Estimates for ideal, clean interfaces

orthorhombic YGe (001)/hexagonal Pd2Si (11-21) interface; ML-estimated r2SCAN+rVV10; work of separation: 2.36 J m-2
cubic ScSb (100)/tetragonal AcOBr (001) interface; ML-estimated r2SCAN+rVV10 (remark: this method failed a lab check: work of separation); work of separation: 0.62 J m-2
hexagonal NiAs (10-11)/trigonal Ta2C (10-10) interface; ML-estimated r2SCAN+rVV10; work of separation: 4.43 J m-2
tetragonal Cu2HgSiTe4 (110)/tetragonal ThCl4 (101) interface; ML-estimated r2SCAN+rVV10; work of separation: 0.33 J m-2
cubic Cs (110)/tetragonal Hf2Si (101) interface; ML-estimated r2SCAN+rVV10; work of separation: 0.68 J m-2
cubic NiAl (110)/orthorhombic BaCu4S3 (010) interface; ML-estimated r2SCAN+rVV10 (remark: this method failed a lab check: work of separation); work of separation: 0.64 J m-2
tetragonal IrO2 (100)/tetragonal ZnSnSb2 (110) interface; ML-estimated r2SCAN+rVV10 (remark: this method failed a lab check: work of separation); work of separation: 1.98 J m-2
orthorhombic Bi2TeO6 (010)/tetragonal Sr3Ti2O7 (001) interface; ML-estimated r2SCAN+rVV10; work of separation: 1.45 J m-2
orthorhombic Cs2S3 (010)/cubic SrTiO3 (100) interface; ML-estimated r2SCAN+rVV10; work of separation: 0.63 J m-2
V-terminated cubic perovskite-type SrVO3 (001) with a CuZn (110) overlayer; ML-estimated r2SCAN+rVV10 (remark: this method has passed no lab check, and failed one on pairs that react); work of separation: 1.12 J m-2
rhombohedral NaLuS2 (10-14)/orthorhombic Bi2Al4O9 (010) interface; ML-estimated r2SCAN+rVV10; work of separation: 0.47 J m-2
rhombohedral PdCoO2 (01-12)/orthorhombic LaLuO3 (100) interface; ML-estimated r2SCAN+rVV10 (remark: this method failed a lab check: work of separation); work of separation: 1.4 J m-2
hexagonal AuSn (10-11)/orthorhombic LaAsTe (101) interface; ML-estimated r2SCAN+rVV10 (remark: this method failed a lab check: work of separation); work of separation: 1.11 J m-2
tetragonal CuBS2 (101)/SiO2 (001) [P4_12_12] interface; ML-estimated r2SCAN+rVV10; work of separation: 1.49 J m-2
tetragonal MnPd (101)/cubic LaNi2 (100) interface; ML-estimated r2SCAN+rVV10; work of separation: 2.98 J m-2
ZrO2 (−111) (baddeleyite type) with a Mg (0001) overlayer; ML-estimated r2SCAN+rVV10 (remark: this method failed a lab check: a work of adhesion's change between two substrates); work of separation: 0.99 J m-2
cubic CaS (100)/cubic AlP (100) interface; ML-estimated r2SCAN+rVV10; work of separation: 1 J m-2
trigonal BaMg2Bi2 (10-11)/hexagonal K3Sb (10-11) interface; ML-estimated r2SCAN+rVV10; work of separation: 0.53 J m-2
I4/mcm TiSb2(101) on P4/nmm ZrS(001); ML-estimated r2SCAN+rVV10; work of separation: 0.71 J m-2
hexagonal TiB2 (10-12)/cubic LuNiSb (100) interface; ML-estimated r2SCAN+rVV10 (remark: this method failed a lab check: work of separation); work of separation: 3.08 J m-2
tetragonal In (101)/cubic MgPd (110) interface; ML-estimated r2SCAN+rVV10; work of separation: 1.83 J m-2
tetragonal NbGa3 (112)/cubic Cs2PbCl6 (100) interface; ML-estimated r2SCAN+rVV10 (remark: this method failed a lab check: work of separation); work of separation: 0.43 J m-2
P63/mmc Os(0001) on Pnma TlAgTe(001); ML-estimated r2SCAN+rVV10 (remark: this method failed a lab check: work of separation); work of separation: 2.11 J m-2
ruthenium diboride-type RuB2 (210) with a Re (0001) overlayer; ML-estimated r2SCAN+rVV10 (remark: this method has passed no lab check, and failed one on pairs that react); work of separation: 4.36 J m-2
Fd-3m HfMo2(110) on Ibam Ba2ZnBi2(011); ML-estimated r2SCAN+rVV10 (remark: this method failed a lab check: work of separation); work of separation: 2.05 J m-2
tetragonal Mo2N (001)/TiO2 (100) [P4_2/mnm] interface; ML-estimated r2SCAN+rVV10 (remark: this method failed a lab check: work of separation); work of separation: 1.8 J m-2
cubic HoRh (110)/hexagonal ZrTe (10-10) interface; ML-estimated r2SCAN+rVV10; work of separation: 1.55 J m-2
Ca(111) on HfO2(111) (baddeleyite structure); ML-estimated r2SCAN+rVV10 (remark: this method failed a lab check: a work of adhesion's change between two substrates); work of separation: 1.28 J m-2
I4/m Nb21S8(100) on Pna21 BeSiN2(010); ML-estimated r2SCAN+rVV10 (remark: this method failed a lab check: work of separation); work of separation: 2.42 J m-2
P21/m TaSe3(10-2) on P4/mmm FePt(101); ML-estimated r2SCAN+rVV10; work of separation: 1.5 J m-2
cubic TmAu (110)/cubic TiN (100) interface; ML-estimated r2SCAN+rVV10; work of separation: 1.78 J m-2
hexagonal NbN (10-10)/cubic CaTe (100) interface; ML-estimated r2SCAN+rVV10 (remark: this method failed a lab check: work of separation); work of separation: 0.51 J m-2